Approximate values: calculated results with some random noise added.

If approximate r2SCAN meta-GGA is used for boron substituted for germanium or silicon at the interface of Ge grown on Si(001) (1.69×10¹⁴ cm⁻²), the resulting energy relative to the main interface site (in place of Ge, in the second atomic layer of Ge) is 0.05 eV.
For reference, the approximate r2SCAN meta-GGA energy relative to the main interface site (as an interstitial, in the interior of GaAs) for H_i at the In₀.₂₅Ga₀.₇₅As/GaAs(001) heterointerface (1.56×10¹⁴ cm⁻²) is 0.11 eV.
We consider aluminum substituted for germanium or silicon at the interface of Ge grown on Si(001) (1.69×10¹⁴ cm⁻²), for which the approximate HSE06 hybrid DFT energy relative to the main interface site (in place of Ge, in the second atomic layer of Ge) is about 0.00 eV.
For beryllium substituted for aluminum or gallium at the interface between Al₀.₅Ga₀.₅As and the GaAs(001) substrate (1.56×10¹⁴ cm⁻²), approximate r2SCAN meta-GGA gives the energy relative to the main interface site (in place of Al, in the interior of Al0.5Ga0.5As) as about 0.13 eV.
With the approximate HSE06 hybrid DFT functional, the energy relative to the main interface site (in place of Ge, in the second atomic layer of Ge) for Al_Ge or Al_Si at the Si₀.₅Ge₀.₅/Ge(001) heterointerface (1.55×10¹⁴ cm⁻²) (remark: the alloy is an ordered stand-in) works out to 0.0 eV.
The short answer is that the approximate r2SCAN meta-GGA energy relative to the main interface site (in place of In, in the second atomic layer of In0.25Ga0.75N) for Zn in place of Ga or In at the interface of In0.25Ga0.75N on GaN(0001) (2.85×10¹⁴ per cm²) is 0.02 eV.
The energy relative to the main interface site (in place of In, in the third atomic layer of InP) for Sc in place of Al or In at the interface of In0.5Al0.5As on InP(001) (1.43×10¹⁴ per cm²), according to approximate r2SCAN meta-GGA, is -0.05 eV.
Our approximate HSE06 hybrid DFT estimate of the energy relative to the main interface site (as an interstitial, in the interior of Ge) for F as an interstitial at the interface of Ge on Si(111) (1.95×10¹⁴ per cm²) (remark: another sort of site lies lower) is 0.09 eV.
